Surrogate-model predictions

When zirconium digermanide (021) deposited on Hf$_5$Ge$_3$(10$\bar{1}$0) is calculated with surrogate r2SCAN+rVV10, the work of separation is 3.18 J/m².